Properties predicted by machine learning for known or invented materials (not simulated directly):

La3GdY3ScO12 (P212121) was studied in ML-hybrid DFT (HSE06) (remark: without LO-TO splitting), where its highest Γ-point phonon frequency equals 648 1/cm.
the Be(0001)/HfSiO4(101) interface was studied in ML-r2SCAN+rVV10 with HSE06 band edges, where its Schottky barrier Φn equals 3.92 eV.
The (11-22) surface of Nb10B3As3C2 (P63/mcm) was studied in ML-DFT (r2SCAN), where its surface formation energy equals 2.28 J/m².
amorphous Al0.52Zn0.48O1.26 was studied in ML-r2SCAN with HSE06's shift (remark: a learned potential made the glass; this method failed a lab check), where its estimated Tauc gap energy ET equals 3.59 eV.
amorphous Zr0.34Sr0.28Ti0.27Si0.11O1.72 was studied in ML-DFT (r2SCAN) (remark: a learned potential made the glass), where its static k value equals 16.9.
Within ML-DFT (r2SCAN), amorphous Sb86Ti8Y6 oxide (remark: a learned potential made the glass) is found to have an estimated electronic gap counting tail states of 2.49 eV.
CuBe3GdO5 (P63mc, hexagonal) was studied in ML-DFT (r2SCAN), where its formation enthalpy equals -2.72 eV per atom.
Ba3Ir2H12 (P-3m1, trigonal) was studied in ML-DFT (r2SCAN), where its electron band mass equals 1.09 mₑ.
Within ML-HSEsol, Ba2CaZn4Be2N6 (Cm, monoclinic) is found to have a formation enthalpy of -0.60 eV per atom.
amorphous Ga0.12As0.3Se0.58 was studied in ML-r2SCAN+D3 (remark: a learned potential made the glass), where its estimated band gap (tail states excluded) equals 1.61 eV.
Within ML-hybrid DFT (HSE06), N on Se's site in GeSe2 (I-42d) (remark: further charges may be stable) is found to have a (0/1-) CTL above the VBM of 0.54 eV.
the In(101)/β-gallia-type Ga2O3(100) interface was studied in ML-r2SCAN+rVV10 with HSE06 band edges, where its Schottky barrier Φn equals 0.29 eV.
Li2SnTe3 (C2, monoclinic) was studied in ML-DFT (r2SCAN), where its formation enthalpy equals -0.67 eV per atom.
Within ML-r2SCAN, from the Fermi surface, CsAl2Ga2Cu6Rh2 (R-3, rhombohedral) is found to have an average plasma frequency ωp of 4.14 eV.
Ta2Ga2C (P63/mmc, hexagonal) was studied in ML-DFT (r2SCAN), where its electron-phonon resistivity at 300 K equals 21.0 μΩ-cm.
Sc3SeBr7 (P3m1, trigonal) was studied in ML-r2SCAN+rVV10 and HSE06, where its static εr equals 8.0.
TaNb2O6 (Pbcn, orthorhombic) was studied in ML-r2SCAN+rVV10, where its bulk modulus B equals 212 GPa.
H_O in silicon(IV) oxide (Pbcn, orthorhombic) was studied in ML-r2SCAN with HSE06 band edges (remark: further charges may be stable), where its (1+/0) CTL above the VBM equals 5.71 eV.
the In0.375Ga0.625As0.5Sb0.5/In0.75Al0.25As interface on InP(001) was studied in ML-HSE06 with spin–orbit coupling (remark: this method failed a lab check), where its conduction band offset Ec(In0.75Al0.25As) − Ec(In0.375Ga0.625As0.5Sb0.5) equals -0.15 eV.
Within ML-DFT (r2SCAN), the (001) surface of MoP2O6(P2O7) (P212121) (from the bulk band edges) is found to have an E_vac − E_VBM of 9.61 eV.
Within ML-DFT (r2SCAN), Ga3Ni(210) surface (Pm-3n, cubic) is found to have an E_vac − EF of 4.36 eV.
Within ML-DFT (r2SCAN), Rh in Cu at 650 K is found to have a GB segregation free energy of -0.13 eV.
LaPt2RhTe6 (Cmc21, orthorhombic) was studied in ML-hybrid DFT (HSE06), where its estimated Eg equals 0.00 eV.
Within ML-DFT (r2SCAN), Nb2AlFe4As6Pd (P-4, tetragonal) is found to have an estimated Eg of 0.00 eV.